Machine-learning estimates, not calculations

Calculations on orthorhombic BaPd(111) on top of monoclinic Ni3Sn4(100) with ML-r²SCAN+rVV10 yield a work of separation (WoS) of 2.1 J/m^2. With ML-r²SCAN+rVV10, we obtain for L12 ThRh3(110) on top of cubic GaAs(100) (remark: this method failed a lab check: work of separation) a work of separation (WoS) of 3.3 J/m^2. Calculations on hexagonal Ti2AlC(0001) on top of trigonal MgO2H2(0001) with ML-r²SCAN+rVV10 (remark: this method failed a lab check: work of separation) yield a work of separation (WoS) of 0.9 J/m^2. Calculations on a film of Ba(110) on baddeleyite-structured ZrO2(−111) with ML-r²SCAN+rVV10 (remark: this method failed a lab check: a work of adhesion's change between two substrates) yield an interfacial cleavage energy of 1 J/m^2. Calculations on tetragonal TiGa3(112) on top of trigonal BaSb2O6(10-12) with ML-r²SCAN+rVV10 (remark: this method failed a lab check: work of separation) yield a work of separation (WoS) of 1.8 J/m^2. With ML-r²SCAN+rVV10, we obtain for monoclinic BaBiO3(10-1) on top of sulvanite-type Cu3TaTe4(110) a work of separation (WoS) of 0.9 J/m^2. Calculations on CsCl-type LiTl(110) on top of hexagonal InGaO3(0001) with ML-r²SCAN+rVV10 (remark: this method failed a lab check: work of separation) yield a work of separation (WoS) of 1.6 J/m^2. With ML-r²SCAN+rVV10, we obtain for a film of La(001) on ZnO(11−20) (remark: this method failed a lab check: a work of adhesion's change between two substrates) an interfacial cleavage energy of 2.3 J/m^2. With ML-r²SCAN+rVV10, we obtain for a film of Tl(0001) on W-ended WC(0001) (remark: this method has passed no lab check, and failed one on pairs that react) an interfacial cleavage energy of 2.2 J/m^2. With ML-r²SCAN+rVV10, we obtain for hexagonal NiSb(0001) on top of tetragonal TaO2(110) a work of separation (WoS) of 1.9 J/m^2. With ML-r²SCAN+rVV10, we obtain for cubic NiAl(110) on top of cubic Sc2O3(110) (remark: this method failed a lab check: work of separation) a work of separation (WoS) of 1.2 J/m^2. With ML-r²SCAN+rVV10, we obtain for trigonal Ti2O(01-11) on top of monoclinic NbSb2(001) a work of separation (WoS) of 2.8 J/m^2. With ML-r²SCAN+rVV10, we obtain for cubic LaB6(111) on top of hexagonal Ta2AlC(0001) a work of separation (WoS) of 3.9 J/m^2. With ML-r²SCAN+rVV10, we obtain for tetragonal WSi2(001) on top of cubic InAs(100) (remark: this method failed a lab check: work of separation) a work of separation (WoS) of 1.8 J/m^2. With ML-r²SCAN+rVV10, we obtain for a film of Sc(0001) on TiB(101) (remark: this method has passed no lab check, and failed one on pairs that react) an interfacial cleavage energy of 3.9 J/m^2. With ML-r²SCAN+rVV10, we obtain for Fm-3m ThO2(111) on I-42d CaGeN2(110) a work of separation (WoS) of 1.2 J/m^2.